Machine-learning estimates, not calculations

{"compound": "film of tetragonal SnO2 (110) on cubic RbAu (110)", "method": "estimated r2SCAN+rVV10", "work per unit area to separate the interface into two free surfaces [J m-2]": 1.24}
{"compound": "film of cubic DyH2 (111) on cubic HfO2 (111)", "method": "estimated r2SCAN+rVV10", "remark": "this method failed a lab check: work of separation", "work per unit area to separate the interface into two free surfaces [J m-2]": 2.09}
{"compound": "film of cubic HoRh (110) on hexagonal MoSe2 (0001)", "method": "estimated r2SCAN+rVV10", "remark": "this method failed a lab check: work of separation", "work per unit area to separate the interface into two free surfaces [J m-2]": 1.22}
{"compound": "film of cubic NdCd (110) on hexagonal ZrTe (10-10)", "method": "estimated r2SCAN+rVV10", "work per unit area to separate the interface into two free surfaces [J m-2]": 1.24}